Hf/H-terminated diamond(111) Schottky junction
functional: ML-DFT (r2SCAN)
areal energy density of the interface: 0.96 J/m2

Mo3Ge/ZnS(110) Schottky junction
functional: ML-DFT (r2SCAN)
areal energy density of the interface: 1.49 J/m2

PdCoO2/InAs(110) Schottky junction
functional: ML-DFT (r2SCAN)
areal energy density of the interface: -1.38 J/m2

Nb2Se3/β-Ga2O3(001) Schottky junction
functional: ML-DFT (r2SCAN)
areal energy density of the interface: 0.82 J/m2

NbIr on In2AsP(110)
functional: ML-DFT (r2SCAN)
areal energy density of the interface: 0.79 J/m2

NbB2 on AlSb(110)
functional: ML-DFT (r2SCAN)
areal energy density of the interface: 1.24 J/m2

PdCoO2 on N-terminated diamond(111)
functional: ML-DFT (r2SCAN)
areal energy density of the interface: 2.13 J/m2

ZrAs/ZnS(001) Schottky junction
functional: ML-DFT (r2SCAN)
areal energy density of the interface: 0.03 J/m2

ZrSi/β-Ga2O3(010) Schottky junction
functional: ML-DFT (r2SCAN)
areal energy density of the interface: -0.55 J/m2

RuGa/Ga2AsSb(001) Schottky junction
functional: ML-DFT (r2SCAN)
areal energy density of the interface: 0.72 J/m2

Nb2AlC/In2AsP(110) Schottky junction
functional: ML-DFT (r2SCAN)
areal energy density of the interface: 0.31 J/m2

V3Si on InP(001)
functional: ML-DFT (r2SCAN)
areal energy density of the interface: 0.30 J/m2

Fe2B/Si(100) Schottky junction
functional: ML-DFT (r2SCAN)
areal energy density of the interface: 2.46 J/m2

VRh3/Ga2AsP(110) Schottky junction
functional: ML-DFT (r2SCAN)
areal energy density of the interface: 0.27 J/m2

OsB2 on Si(111)
functional: ML-DFT (r2SCAN)
areal energy density of the interface: 1.20 J/m2

VPd3/3C-SiC(100) Schottky junction
functional: ML-DFT (r2SCAN)
areal energy density of the interface: 1.05 J/m2